Task: estimate the ML-HSE06 hybrid DFT result for rhombohedral Cd2InV3S8 (space group R-3m, No. 166).
Answer: predicted band gap 1.8 eV

Q: What does ML-HSE06 hybrid DFT give for tetragonal RbNbTeO6 (space group P4122, No. 91)?
A: The predicted band gap is 3.9 eV.

Q: What does ML-HSE06 hybrid DFT give for cubic YCo4CuSiNi9 (space group F-43m, No. 216)?
A: The predicted band gap is 0.0 eV.

Q: What does ML-HSE06 hybrid DFT give for Hg14H13F2BrO2S (space group P-1)?
A: The predicted band gap is 1.5 eV.

Task: estimate the ML-HSE06 hybrid DFT result for monoclinic GaCr2SbO6 (space group C2/c, No. 15).
Answer: predicted band gap 2.9 eV

Q: What does ML-HSE06 hybrid DFT give for CoMn3(VO4)4 (space group Pm)?
A: The predicted band gap is 2.0 eV.

Task: estimate the ML-evGW0 result for Pb4SCl6 (space group Cm).
Answer: predicted band gap 3.7 eV

Task: estimate the ML-HSE06 hybrid DFT result for orthorhombic PbCa2GeN4 (space group Pmn21, No. 31).
Answer: predicted band gap 1.6 eV